Estimated by a model fitted to DFT

hexagonal Zr(0001)/tetragonal BaTiO3(110) interface by ML-r2SCAN+rVV10 (remark: this method failed a lab check: work of separation) => work of separation 2.63 J/m²
monoclinic MoO2(010)/hexagonal WC(10-10) interface by ML-r2SCAN+rVV10 => work of separation 1.45 J/m²
orthorhombic LaFeO3(100)/cubic Li2S(110) interface by ML-r2SCAN+rVV10 => work of separation 1.48 J/m²
trigonal ZrTe2(0001)/hexagonal MnAs(10-11) interface by ML-r2SCAN+rVV10 => work of separation 0.66 J/m²
hexagonal Hf3Al3C5(0001)/orthorhombic MgGeN2(010) interface by ML-r2SCAN+rVV10 (remark: this method failed a lab check: work of separation) => work of separation 2.82 J/m²
cubic LaPd3(111)/cubic K2O(111) interface by ML-r2SCAN+rVV10 (remark: this method failed a lab check: work of separation) => work of separation 0.94 J/m²
Cmcm Zr3AlN(010) on Fd-3m Si(111) by ML-r2SCAN+rVV10 (remark: this method failed a lab check: work of separation) => work of separation 3.81 J/m²
P63/mmc Mg(10-10) on Fm-3m Pt(100) by ML-r2SCAN+rVV10 => work of separation 4.61 J/m²
La(111) on a C-terminated Ti3AlC(001) substrate by ML-r2SCAN+rVV10 (remark: this method has passed no lab check, and failed one on pairs that react) => work of separation 2.3 J/m²
rhombohedral BaGeF6(01-12)/A-type Nd2O3(01-11) interface by ML-r2SCAN+rVV10 => work of separation 0.94 J/m²
RuAl(110) on a MgWO4(−111) substrate by ML-r2SCAN+rVV10 (remark: this method failed a lab check: a work of adhesion's change between two substrates) => work of separation 1.24 J/m²
W(110) on B-ended ReB2(0001) (rhenium diboride structure) by ML-r2SCAN+rVV10 (remark: this method has passed no lab check, and failed one on pairs that react) => work of separation 4.92 J/m²
Ca(111) on a Pd2Si(11−21) substrate by ML-r2SCAN+rVV10 (remark: this method has passed no lab check, and failed one on pairs that react) => work of separation 2.39 J/m²
α-MoGe2(001)/rhombohedral KYS2(0001) interface by ML-r2SCAN+rVV10 (remark: this method failed a lab check: work of separation) => work of separation 0.47 J/m²
P63/mmc Zr2InN(0001) on R-3m RbNdSe2(10-14) by ML-r2SCAN+rVV10 (remark: this method failed a lab check: work of separation) => work of separation 1.41 J/m²
cubic CaO(100)/rhombohedral LaAlO3(01-12) interface by ML-r2SCAN+rVV10 => work of separation 0.83 J/m²